Machine-learning estimates, not calculations

compound & space group & system & theory & remark & result \\
\hline
2H-MoS2 & P63/mmc & Na_Mo-Se_S complex & ML-predicted HSE06 & shallow levels aren't counted & transition level for -1/-2 relative to the VBM 0.76 eV \\
hexagonal La2O3 & P-3m1 & P atom occupying an O site paired with Zr at a La site & estimated HSE06 & shallow levels aren't counted & ε(+8/+6) referenced to the valence band edge 1.35 eV \\
β-Ga2O3 & - & complex of Si at a site normally held by Ga and substitutional Nb on the Ga site at nearest-neighbour separation & ML-predicted HSE06 & shallow levels aren't counted & transition level above valence band (+3/+2) 2.57 eV \\
C & Fd-3m & Ni in place of one C atom paired with a Cl interstitial & estimated HSE06 & shallow levels aren't counted & position of the +1/0 level above the VBM 1.47 eV \\
2H-WSe2 & - & Si on the W sublattice with S occupying one Se site as its nearest neighbour & ML-predicted HSE06 & shallow levels aren't counted & transition level above valence band (0/-1) 0.42 eV \\
bixbyite Y2O3 & - & interstitial Mn atom next to La at a site normally held by Y & ML-HSE06 & shallow levels aren't counted & energy of the 0/-1 transition above the valence band top 5.05 eV \\
tetragonal rutile SnO₂ & - & interstitial vanadium atom complexed with a carbon substitutional on tin & ML-estimated HSE06 hybrid DFT & shallow levels aren't counted & transition level ε(+2/+3) measured from the VBM 2.09 eV \\
polar orthorhombic HfO2 & - & Li on Hf's site next to W on Hf's site & surrogate HSE06 & shallow levels aren't counted & +3/+2 charge-state transition energy above the VBM 0.28 eV \\
C-type Sc2O3 & - & complex of rhenium substituting for scandium and interstitial hydrogen & ML-HSE06 & shallow levels aren't counted & transition level for 0/-1 relative to the VBM 4.66 eV \\
alpha-quartz SiO2 & - & Re on Si's site next to interstitial Na & ML-estimated HSE06 & shallow levels aren't counted & thermodynamic charge transition level (-1/-2) from the valence band 7.53 eV \\
α-Al2O3 & R-3c & C_Al substitutional defect paired with Sc occupying one Al site at nearest-neighbour distance & ML-HSE06 & shallow levels aren't counted & ε(-4/-5) above the valence band maximum 7.15 eV \\
4H-SiC & - & Si substituting for C paired with a Mn interstitial & ML-predicted HSE06 & shallow levels aren't counted & ε(+3/+2) above the valence band maximum 0.6 eV \\